- Rb3CuO2 [P21/c], (110) surface: ML-DFT (r2SCAN) surface energy 0.30 J/m2
- monoclinic CdSiAg$_{2}$As$_{3}$S$_{7}$ [P2/m], (10$\bar{2}$) face: ML-r2SCAN+rVV10 surface energy 0.35 J/m2
- orthorhombic La$_{8}$InAl$_{2}$ [Immm], (130) face: ML-DFT (r2SCAN) surface energy 0.86 J/m2
- CaAg9Zn2 [I41/amd], (100) surface: ML-DFT (r2SCAN) surface energy 0.93 J/m2
- ScMgB [P-3m1], (0001) surface: ML-DFT (r2SCAN) surface energy 0.85 J/m2
- monoclinic Ru$_{15}$Zn$_{3}$Sn$_{2}$ [P2/m], (11$\bar{1}$) face: ML-DFT (r2SCAN) surface energy 1.89 J/m2
- cubic GaSi [F$\bar{4}$3m], (331) face: ML-RPBE surface energy 0.56 J/m2
- tetragonal Ru$_{2}$Ge$_{3}$ [P$\bar{4}$c2], (112) face: ML-DFT (r2SCAN) surface energy 1.74 J/m2
- Zr2Ni6Pt [C2/m], (100) surface: ML-DFT (r2SCAN) surface energy 2.26 J/m2
- hexagonal FeInO$_{3}$ [P6$_{3}$/mmc], (11$\bar{2}$0) face: ML-r2SCAN+U surface energy 1.31 J/m2
- orthorhombic MgTa$_{2}$O$_{6}$ (magnesium tantalate) [Immm], (110) face: ML-r2SCAN+U surface energy 0.93 J/m2
- orthorhombic YZr$_{3}$ [Pmm2], (001) face: ML-DFT (r2SCAN) surface energy 1.40 J/m2